Estimated by a model fitted to DFT

ML-estimated hybrid DFT (HSE06) gives C on As's site next to Ca on In's site in CuAu-I ordered InGaAs2 (space group P-4m2) (an ordered alloy) an association energy (energy released on pairing) for neutral pair from neutral constituents of 0.05 eV.
estimated hybrid DFT (HSE06) predicts that an Au–Li defect pair (Au$_{\mathrm{Si}}$–Li$_{\mathrm{i}}$) in 4H-carborundum (remark: shallow levels aren't counted) has a (-1/-2) defect level above the top of the valence band of 2.2 eV.
ML-estimated hybrid DFT (HSE06) gives a Br–Mn defect pair (Br$_{\mathrm{O}}$–Mn$_{\mathrm{i}}$) in beta-gallium sesquioxide (space group C2/m, monoclinic) an association energy (energy released on pairing) for E$_{F}$ at midgap of -0.96 eV.
ML-predicted hybrid DFT (HSE06) predicts that an Ag–O defect pair (Ag$_{\mathrm{Sn}}$–O$_{\mathrm{Sn}}$) in rutile tin(IV) oxide (remark: shallow levels aren't counted) has a (+2/+1) defect level above the top of the valence band of 0.34 eV.
ML-estimated hybrid DFT (HSE06) predicts that Ga on Zr's site next to Te on O's site in monoclinic ZrO2 (space group P21/c) has an association energy (energy released on pairing) for E$_{F}$ at the CBM of 1.4 eV.
ML-estimated DFT (r2SCAN) predicts that Sn diffusing interstitially in hexagonal lanthanum sesquioxide (q=+2) has a migration barrier of 1.27 eV.
ML-predicted hybrid DFT (HSE06) gives a La–Y defect pair (La$_{\mathrm{Zn}}$–Y$_{\mathrm{Zn}}$) in indium gallium zinc oxide (space group P2/m, monoclinic) (chemically ordered alloy) an association energy (energy released on pairing) for (La$_{\mathrm{Zn}}$–Y$_{\mathrm{Zn}}$)$^{••}$ formed from La$_{\mathrm{Zn}}^{•}$ + Y$_{\mathrm{Zn}}^{•}$ of -0.18 eV.
ML-predicted hybrid DFT (HSE06) gives a La–Co defect pair (La$_{\mathrm{Al}}$–Co$_{\mathrm{i}}$) in corundum (aluminum(III) oxide) (remark: shallow levels aren't counted) a (-1/-2) defect level above the top of the valence band of 8.09 eV.
ML-estimated hybrid DFT (HSE06) gives a Hf–N defect pair (Hf$_{\mathrm{Ga}}$–N$_{\mathrm{As}}$) in ZB gallium monoarsenide an association energy (energy released on pairing) for neutral pair from neutral constituents of 0.42 eV.
estimated DFT (r2SCAN) gives Cr diffusing interstitially in zinc-blende boron nitride (q=0) a migration barrier of 2.2 eV.
estimated hybrid DFT (HSE06) gives an As–F defect pair (As$_{\mathrm{O}}$–F$_{\mathrm{O}}$) in hafnium(IV) silicate (space group I4$_{1}$/amd, tetragonal) an association energy (energy released on pairing) for (As$_{\mathrm{O}}$–F$_{\mathrm{O}}$)$^{×}$ formed from As$_{\mathrm{O}}$′ + F$_{\mathrm{O}}^{•}$ of 0.97 eV.
estimated hybrid DFT (HSE06) gives a pair made of a H interstitial defect and a vanadium interstitial defect in rutile germanium(IV) oxide an association energy (energy released on pairing) for (H$_{\mathrm{i}}$–vanadium$_{\mathrm{i}}$)$^{••}$ formed from H$_{\mathrm{i}}^{•}$ + vanadium$_{\mathrm{i}}^{•}$ of 0.19 eV.